{"formula": "PbTiO3/BaSnxTi1−xO3 (x = 0.25) heterostructure, strained to NdGaO3 (001)", "xc": "an ML model of a dielectric-dependent hybrid + SOC", "remark": "this method failed a lab check", "conduction band lineup (second layer measured from the first layer) [eV]": -0.03}
{"formula": "PbHfO3/Y0.5Bi0.5Al0.25Sc0.75O3 heterostructure, strained to SrSnO3 (001)", "xc": "an ML model of a dielectric-dependent hybrid + SOC", "remark": "this method failed a lab check", "conduction band lineup (second layer measured from the first layer) [eV]": 0.73}